monoclinic MoO2(010)/cubic Li2Se(110), lattice match 3
functional: ML-r2SCAN+rVV10
remark: this method failed a lab check
work of separation: 0.90 J/m2

Co8Mn4Si3B in Pm-3m
functional: ML-DFT-r2SCAN
G: 124 GPa

amorphous Hf63Si37 oxynitride with 43% N
functional: ML-r2SCAN+rVV10
remark: a learned potential made the glass
density ρ: 7.50 g/cm^3

Li2O in Fm-3m, interstitial H, in the growth that favours it most
functional: ML-r2SCAN with HSE06 band edges
remark: further charges may be stable
midgap formation energy: 2.36 eV

Ru4SrAs12 in Im-3
functional: ML-DFT-r2SCAN
ΔH_f: -0.48 eV per atom

RhTe/Cd2SeTe(001) interface
functional: ML-r2SCAN with HSE06 band edges
remark: this method failed a lab check
n-type barrier height: 0.32 eV

Bi3LaAs4O16 in Pm
functional: ML-r2SCAN+U
ΔH_f: -1.76 eV per atom

Ga4Pd6Ca in P-6m2
functional: ML-DFT-r2SCAN
G: 42.9 GPa